README: all listed values are machine-learned estimates of what the stated method would give and should not be cited as calculations or measurements. Some random noise has been added.

Evaluating the work of adhesion (energy per area to part the interface into relaxed surfaces, leaving the impurity where the energy is lower) for C40-type TaSi2(10-11) covered first with Cl at 3.6 atoms per nm² and then with Sn(100) (remark: not checked against measurements) with ML-r²SCAN gives about 0.7 J/m².
For reference, the ML-HSE binding energy Eb (neutral defects, positive means attraction) for vanadium on the Ge site neighboring a Zn interstitial in zinc-blende SiGe (an ordered alloy) is 1.8 eV.
Density functional theory with ML-r²SCAN puts the work of separation (relaxed, with the impurity staying on whichever surface gives the lower energy) for Ag(111) on FeB-type HfSi(111) with 4.1 atoms/nm² of C where the two meet (remark: not checked against measurements) at about 1.5 J/m².
According to ML-r²SCAN, the dopant segregation energy (best interface site relative to the semiconductor interior, negative if the interface is preferred) for Ge at a site normally held by Si at the interface of Pt2Si on Si(111) (remark: an idealized interface) equals -0.1 eV.
For the association energy (isolated defects minus complex) for neutral defects of the (Mn_Mg + Cᵢ) complex in magnesium monoxide (MgO), ML-HSE yields 6.0 eV.
If you need the complex binding energy for neutral defects (positive means attraction) for the iron-gold pair (Fe_Ge–Au_i) in zincblende Si0.5Ge0.5 (F-43m, ordered mixed crystal), ML-HSE gives about 1.4 eV.
For the Eb for neutral defects (energy cost of separating the pair) for the P(O)–Ca(Al) center in theta-aluminum(III) oxide, the ML-HSE value is 1.02 eV.
Result for an interstitial Na atom at the plane of contact between Au (fcc) and SiGe(001) (remark: an idealized interface), ML-r²SCAN level, segregation energy (energy change on moving the dopant from inside the semiconductor to its most stable interface site): -2.60 eV.
The E$_{bind}$ for neutral pair from neutral constituents (isolated defects minus complex) obtained with ML-HSE for a nearest-neighbor C$_{\mathrm{As}}$–Se$_{\mathrm{As}}$ pair in cubic gallium(III) arsenide is 1.1 eV.
ML-HSE binding energy for neutral pair from neutral constituents (positive means attraction) for a pair made of the germanium vacancy and a platinum dopant on a germanium site in zinc blende SiGe (ordered alloy): 1.7 eV.
Question: For the interface between Au(111) and O-terminated delafossite-type PdCoO2(0001) containing 0.86 ML of S (remark: not checked against measurements), what is the relaxed separation energy per unit area in ML-r²SCAN? Answer: 0.35 J/m².
For interstitial Au next to interstitial Ni in anatase TiO2 (I41/amd), the binding energy (positive if they attract) (between neutral defects) expected from ML-HSE is 1.3 eV.
For a system consisting of Mo on La's site next to Ni on La's site in hexagonal La2O3 (P-3m1), the ML-HSE pair binding energy (positive means attraction) for neutral defects is 1.0 eV.
Here the best-site segregation energy for VH2 on Si(001) with a substitutional Sn atom at the interface (remark: an idealized interface) is given by ML-r²SCAN as -0.7 eV.
The value we adopt for the ML-HSE trapping energy (energy released when the neutral cluster binds one more neutral interstitial) of a single Mn interstitial held at a vacancy with two P on neighbouring lattice sites in diamond cubic Si (Fd-3m) is 3.5 eV.
